Estimated by a model fitted to DFT

{"formula": "wurtzite GaN", "case": "Be on Ga's site next to interstitial Cu", "xc": "ML-HSE06", "association energy for Be_Ga(-1) + Cu_i(+1) → Be_Ga–Cu_i(0) [eV]": 1.38}
{"formula": "tetragonal SrTiO3", "sg": "I4/mcm", "case": "nearest-neighbor pair of yttrium on the strontium site and sulfur in place of one oxygen atom", "xc": "surrogate HSE06", "stabilization energy of the pair in S_O(+2) + Y_Sr(+1) → S_O–Y_Sr(+3) [eV]": -0.06}
{"formula": "wurtzite BeO", "sg": "P63mc", "case": "nearest-neighbour pair of a single I atom replacing O and an extra Li atom between lattice sites", "xc": "ML-HSE06", "complex binding energy with E_F at the conduction band's bottom [eV]": 0.76}
{"formula": "zinc-blende GaAs", "case": "Si-on-Ga substitution and a single Te atom replacing As side by side", "xc": "surrogate HSE06", "remark": "shallow levels aren't counted", "transition level above valence band (+2/0) [eV]": 1.22}
{"formula": "monoclinic HfO2", "case": "one Ta atom in place of a host Hf atom next to Be on the Hf sublattice", "xc": "estimated HSE06", "complex binding energy for total charge +1 [eV]": 0.32}
{"formula": "hexagonal La2O3", "case": "Ga_O-N_O pair", "xc": "surrogate HSE06", "charge-conserving binding energy for Ga_O(+5) + N_O(+1) → Ga_O–N_O(+6) [eV]": 0.73}
{"formula": "α-Al2O3", "sg": "R-3c", "case": "complex of Sn on the Al site and a Zr atom occupying an Al site", "xc": "surrogate HSE06", "neutral complex dissociation energy [eV]": 2.07}
{"formula": "germanium", "case": "S_Ge-Li_i complex", "xc": "ML-estimated HSE06", "neutral-state association energy [eV]": 0.61}
{"formula": "α-quartz SiO2", "case": "nearest-neighbour pair of the K_i defect and a vacancy left by a missing O atom", "xc": "estimated HSE06", "binding energy (attraction positive) for v_O(0) + K_i(-1) → v_O–K_i(-1) [eV]": 0.87}
{"formula": "ZrO2", "sg": "P42/nmc", "case": "interstitial Ni [+2], tetragonal", "xc": "ML-predicted r2SCAN", "migration energy [eV]": 2.3}
{"formula": "β-Si3N4", "case": "nearest-neighbor pair of an extra, interstitial sodium atom and a manganese atom occupying a silicon site", "xc": "estimated HSE06", "remark": "shallow levels aren't counted", "transition level below conduction band (0/-1) [eV]": 3.15}
{"formula": "LiTaO3", "case": "Be interstitial, q = +2, rhombohedral", "xc": "ML-predicted HSE06", "migration energy [eV]": 1.21}
{"formula": "4H-SiC", "case": "one H atom in an interstitial position as a nearest neighbour of In at a site normally held by Si", "xc": "estimated HSE06", "energy lowering upon pairing, In_Si(-1) + H_i(-1) → In_Si–H_i(-2) [eV]": -0.37}
{"formula": "zinc-blende GaSb", "sg": "F-43m", "case": "vacancy of Ga next to interstitial vanadium (V, which isn't a vacancy)", "xc": "estimated hybrid DFT (HSE06)", "remark": "shallow levels aren't counted", "transition level ε(-/0) measured from the VBM [eV]": 0.13}
{"formula": "CdTe", "sg": "F-43m", "case": "Cu migration by the interstitial mechanism, zinc-blende, charge +2", "xc": "ML-r2SCAN", "migration energy [eV]": 0.5}
{"formula": "rhombohedral LaAlO3", "case": "substitutional hafnium on the lanthanum sublattice next to a Na_i interstitial", "xc": "ML-predicted HSE06", "binding energy when E_F lies at the valence band's top [eV]": 0.15}
{"formula": "zinc-blende BAs", "case": "Ge on the B site paired with a B vacancy [0]", "xc": "ML-predicted HSE06", "migration enthalpy [eV]": 4.03}
{"formula": "2H-MoS2", "case": "nearest-neighbour pair of W occupying one Mo site and W at a site normally held by Mo", "xc": "estimated HSE06", "E_B (neutral) [eV]": -0.17}
{"formula": "β-Ga2O3", "case": "I on O's site next to Zr on Ga's site", "xc": "ML-estimated HSE06", "Fermi-level-dependent binding energy at the conduction band's bottom [eV]": -0.68}
{"formula": "zinc-blende SiGe", "sg": "F-43m", "case": "Sb-on-Si substitution paired with an extra Ni atom between lattice sites at nearest-neighbour distance, an ordered alloy", "xc": "estimated HSE06", "binding energy evaluated at the valence band's top [eV]": -0.11}
{"formula": "diamond cubic Si", "sg": "Fd-3m", "case": "1NN complex of a single Cu interstitial with an extra Cu atom between lattice sites", "xc": "surrogate HSE06", "pair binding energy (Cu_i(0) + Cu_i(+1) → Cu_i–Cu_i(+1)) [eV]": 0.27}
{"formula": "C54 TiSi2", "case": "Pt_Si with a neighbouring V_Si", "xc": "estimated r2SCAN", "migration barrier [eV]": 1.48}
{"formula": "bixbyite In2O3", "sg": "Ia-3", "case": "Cl_i interstitial paired with a H interstitial", "xc": "ML-HSE06", "pair binding energy for a Fermi level at the conduction band's bottom [eV]": -0.1}
{"formula": "bixbyite Y2O3", "case": "+2 state of mobile interstitial Cu", "xc": "ML-estimated HSE06", "energy barrier for diffusion (excluding formation) [eV]": 0.88}
{"formula": "hafnon (HfSiO4)", "case": "nearest-neighbor pair of interstitial fluorine and tellurium substituting for oxygen", "xc": "ML-predicted HSE06", "binding energy of the complex formed via Te_O(-2) + F_i(-1) → Te_O–F_i(-3) [eV]": 0.17}
{"formula": "wurtzite AlN", "sg": "P63mc", "case": "Hf_Al-Cr_i complex", "xc": "ML-HSE06", "energy gain upon Hf_Al(+1) + Cr_i(0) → Hf_Al–Cr_i(+1) [eV]": 0.78}
{"formula": "Ru", "sg": "P63/mmc", "case": "Al substituting Ru and migrating via a Ru vacancy, hcp", "xc": "ML-estimated r2SCAN", "migration enthalpy [eV]": 2.12}
{"formula": "HfZrO4", "sg": "Pc", "case": "Ca_Zr-Ga_Hf pair, an ordered alloy", "xc": "estimated HSE06", "remark": "shallow levels aren't counted", "location of ε(+1/0) above the valence band edge [eV]": 0.73}
{"formula": "ZnTe", "case": "P_int in the 0 charge state, zinc-blende", "xc": "ML-r2SCAN", "migration barrier [eV]": 0.5}
{"formula": "diamond (C)", "case": "complex of substitutional Ti on the C sublattice and a Fe atom at an interstitial site", "xc": "surrogate HSE06", "pair binding energy for a Fermi level at the valence band's top [eV]": 1.14}
{"formula": "zircon, ZrSiO4", "case": "Sn on Zr's site next to interstitial H", "xc": "ML-HSE06", "remark": "shallow levels aren't counted", "-1/-3 charge-state transition energy above the VBM [eV]": 5.68}
{"formula": "cubic Sc2O3", "case": "C_O-Hf_Sc pair", "xc": "ML-predicted HSE06", "remark": "shallow levels aren't counted", "transition level for +3/+2 relative to the VBM [eV]": 2.59}